Properties predicted by machine learning for materials that may not exist (not calculations):

[ML-r2SCAN+U] V2H2O7 in P-1: formation energy = -1.69 eV per atom
[ML-HSE06] triclinic C17H16N2O in P1, triclinic: ε_inf = 2.87
[ML-r2SCAN] hexagonal Ni19Lu5B6 in P6/mmm, hexagonal: formation energy = -0.52 eV per atom
[ML-r2SCAN with HSE06's shift] amorphous B42La22Zr19Ba17 oxide (remark: a learned potential made the glass; this method failed a lab check): estimated optical gap E_opt from Tauc extrapolation = 5.65 eV
[ML-r2SCAN+rVV10] orthorhombic La2OS2 in Cmc2_1, orthorhombic: me* = 0.76 mₑ
[ML-r2SCAN with HSE06's shift] a-Se-In-Ge-S (28 at.% In, 14 at.% Ge and 9 at.% S, balance Se) (remark: a learned potential made the glass; this method failed a lab check): estimated optical gap E_opt from Tauc extrapolation = 1.28 eV
[ML-r2SCAN+rVV10] amorphous Si65Ti27Sc8 oxide (remark: a learned potential made the glass): dens. = 2.63 g/cm^3
[ML-r2SCAN+rVV10] Fe(110)/MgO(110) interface (remark: this method failed a lab check): work of interfacial separation per unit area = 2.28 J m⁻²
[ML-r2SCAN with HSE06 band edges] AuAl2/AlN(10-10) (remark: this method failed a lab check): n-type SBH = 2.61 eV
[ML-r2SCAN+rVV10] orthorhombic Hg2BeCa6H6F12 in Cmcm, orthorhombic (remark: without LO-TO splitting): highest optical phonon frequency at Γ = 1980 1/cm
[ML-r2SCAN+rVV10] amorphous Si67Al19B8P6 oxide (remark: a learned potential made the glass): dens. = 2.26 g/cm^3
[ML-r2SCAN] SrMg(CO3)2 in P21/m, (012) surface: ionisation energy = 6.33 eV
[ML-r2SCAN with HSE06 band edges] TiGe2/GaN(0001) (remark: this method failed a lab check): n-type SBH = 0.62 eV
[ML-r2SCAN+rVV10] a-Si-B-P-O (cation ratio Si:B:P = 57:37:6) (remark: a learned potential made the glass): dens. = 2.10 g/cm^3
[ML-HSE06] ScInTe3 in P21: estimated bandgap energy = 1.19 eV
[ML-r2SCAN] hexagonal Tl3Eu (10-10) surface in P6_3/mmc, hexagonal: surface formation energy = 0.48 J m⁻²